Crystal	Symmetry	System	Functional	Formation energy [eV]
hexagonal Pu3AlTiS7	P63	Va_{Ti}^0, Ti-rich	ML-DFT (r2SCAN)	2.69
Gd2O2S	P-3m1	neutral S vacancy, S-rich	ML-DFT (r2SCAN)	5.33
triclinic Sc3AsSe6	P-1	Va_{Se}^0, Se-rich	ML-r2SCAN+rVV10	1.51
Ag2BeGeS4	Pc	neutral Ag vacancy, Ag-rich	ML-DFT (r2SCAN)	1.17
trigonal Ag4Cu8Si3O16	P-3m1	Va_{O}^0, O-rich	ML-hybrid DFT (HSE06)	2.35
tetragonal ordered Ba0.8Ca0.2TiO3	P4/mmm	Va_{Ti}^0, Ti-rich	ML-DFT (r2SCAN)	13.73
tetragonal ZrPt2P2	P4/nmm	Va_{Zr}^0, Zr-rich	ML-DFT (r2SCAN)	2.70
orthorhombic Ca2Bi2O7	Imma	Va_{O}^0, O-rich	ML-DFT (r2SCAN)	1.15
rhombohedral YMg(CN2)N	R3m	Va_{N}^0, N-rich	ML-DFT (r2SCAN)	3.91
V4AuC2Sb	P-6m2	neutral V vacancy, V-rich	ML-DFT (r2SCAN)	1.94
hexagonal CsCdSb	P63/mmc	Va_{Cd}^0, Cd-rich	ML-r2SCAN+rVV10	1.49
tetragonal Rh3Al2	I4/mmm	Va_{Al}^0, Al-rich	ML-DFT (r2SCAN)	3.74
cubic BaPbTiNbO6	F-43m	Va_{O}^0, O-rich	ML-DFT (r2SCAN)	5.57
triclinic LiH2C5O4	P-1	Va_{C}^0, C-rich	ML-DFT (r2SCAN)	0.95
monoclinic Sc6B3Te2	C2/m	Va_{B}^0, B-rich	ML-DFT (r2SCAN)	1.97
monoclinic RbLa2Ag3Te8	Cm	Va_{La}^0, La-rich	ML-r2SCAN+rVV10	6.40
Li3Ca3V2Zn2O12	Ama2	neutral Ca vacancy, Ca-rich	ML-r2SCAN+U	9.20
orthorhombic C7H7N3	Pca21	Va_{N}^0, N-rich	ML-DFT (r2SCAN)	1.41
rhombohedral Ga2Zr5N3	R-3m	Va_{N}^0, N-rich	ML-DFT (r2SCAN)	3.98
BiBO3	P6322	neutral O vacancy, O-rich	ML-DFT (r2SCAN)	4.94
triclinic RaZnOS	P1	Va_{S}^0, S-rich	ML-DFT (r2SCAN)	3.78
orthorhombic Sr9Y4Zn9Te12	Pca21	Va_{Te}^0, Te-rich	ML-r2SCAN+rVV10	4.16
monoclinic Rb4Hg2O	C2/m	Va_{Hg}^0, Hg-rich	ML-DFT (r2SCAN)	0.65
Ca9P2S6	C2	neutral S vacancy, S-rich	ML-DFT (r2SCAN)	5.21